Machine-learning estimates, not calculations

orthorhombic Ru<sub>5</sub>Si<sub>3</sub> (110) grown on orthorhombic Ru<sub>2</sub>Si (100) was studied in ML-r²SCAN+rVV10, where its interfacial work of separation equals 5.02 J/m².
Within ML-r²SCAN+rVV10, cubic LuPd (110) grown on FeB-type ZrGe (110) is found to have an interfacial work of separation of 2.23 J/m².
Pm-3m VTc(110) on P43212 ZnP2(001) was studied in ML-r²SCAN+rVV10 (remark: this method failed a lab check: work of separation), where its interfacial work of separation equals 2.28 J/m².
Fm-3m Ni(111) on I-42m Cu2CdGeTe4(001) was studied in ML-r²SCAN+rVV10 (remark: this method failed a lab check: work of separation), where its interfacial work of separation equals 1.93 J/m².
R-3m NaInSe2(10-11) on P63/mmc InSe(0001) was studied in ML-r²SCAN+rVV10, where its interfacial work of separation equals 0.22 J/m².
hexagonal BeO (0001)B grown on cubic SrMnO<sub>3</sub> (111) was studied in ML-r²SCAN+rVV10, where its interfacial work of separation equals 2.01 J/m².
Pnma Ni3B(001) on Pm-3m TlCl(110) was studied in ML-r²SCAN+rVV10 (remark: this method failed a lab check: work of separation), where its interfacial work of separation equals 1.32 J/m².
Within ML-r²SCAN+rVV10, hexagonal Mg (0001) grown on trigonal Tm<sub>2</sub>O<sub>2</sub>S (0001) (remark: this method failed a lab check: work of separation) is found to have an interfacial work of separation of 1.31 J/m².
cubic ScPt (110) grown on cubic Ta<sub>3</sub>Al<sub>2</sub>C (110) was studied in ML-r²SCAN+rVV10, where its interfacial work of separation equals 3.31 J/m².
Within ML-r²SCAN+rVV10, the α-MoB-structured MoB (110)–CuZn (110) interface (remark: this method has passed no lab check, and failed one on pairs that react) is found to have an interfacial work of separation of 3.06 J/m².
Within ML-r²SCAN+rVV10, tetragonal BaSe<sub>3</sub> (100) grown on rhombohedral Sb<sub>2</sub>Te<sub>2</sub>Se (0001) is found to have an interfacial work of separation of 0.32 J/m².
the C40-structured NbSi<sub>2</sub> (0001)–Co (0001) interface was studied in ML-r²SCAN+rVV10 (remark: this method has passed no lab check, and failed one on pairs that react), where its interfacial work of separation equals 4.26 J/m².
Within ML-r²SCAN+rVV10, cubic CdSe (110) grown on hexagonal K<sub>3</sub>Sb (0001) is found to have an interfacial work of separation of 0.34 J/m².
Within ML-r²SCAN+rVV10, Pm-3m TbMg(111) on P-31m Ta2N(11-2-1) is found to have an interfacial work of separation of 2.87 J/m².
Within ML-r²SCAN+rVV10, orthorhombic YGe<sub>3</sub> (010) grown on cubic SrSe (100) (remark: this method failed a lab check: work of separation) is found to have an interfacial work of separation of 0.68 J/m².
I41/amd ScPO4(110) on P2/c GdTaO4(010) was studied in ML-r²SCAN+rVV10, where its interfacial work of separation equals 1.08 J/m².
Pm-3n W(110) on Fm-3m LaSe(100) was studied in ML-r²SCAN+rVV10, where its interfacial work of separation equals 2.17 J/m².
Within ML-r²SCAN+rVV10, hexagonal Mg (0001) grown on hexagonal ZnO (11-20) (remark: this method failed a lab check: work of separation) is found to have an interfacial work of separation of 1.46 J/m².
Within ML-r²SCAN+rVV10, orthorhombic Pd<sub>3</sub>Te<sub>2</sub> (021) grown on hexagonal AuSn (0001) is found to have an interfacial work of separation of 1.83 J/m².
cubic ScPd<sub>3</sub> (110) grown on hexagonal Ni<sub>3</sub>N (0001) was studied in ML-r²SCAN+rVV10, where its interfacial work of separation equals 3.5 J/m².
the sinoite-structured Si<sub>2</sub>N<sub>2</sub>O (010)–Sc (0001) interface was studied in ML-r²SCAN+rVV10 (remark: this method failed its lab check), where its interfacial work of separation equals 3.27 J/m².
Within ML-r²SCAN+rVV10, Pbam Ru5Si3(110) on Fm-3m Co2FeAl(110) is found to have an interfacial work of separation of 4.57 J/m².
Within ML-r²SCAN+rVV10, orthorhombic HfTe<sub>5</sub> (010) grown on β-ZrMo<sub>2</sub>O<sub>8</sub> (20-1) (remark: this method failed a lab check: work of separation) is found to have an interfacial work of separation of 0.32 J/m².
Within ML-r²SCAN+rVV10, cubic TmAu (110) grown on orthorhombic Si<sub>2</sub>CN<sub>4</sub> (100) (remark: this method failed a lab check: work of separation) is found to have an interfacial work of separation of 2.13 J/m².